compound	space group	theory	universal anisotropy index A^U
Ca12Zn10Co3P2Rh21	I-4m2	ML-DFT (r2SCAN)	0.43
Hf6Ru9Si6Th3Zr8	R3	ML-DFT (r2SCAN)	0.132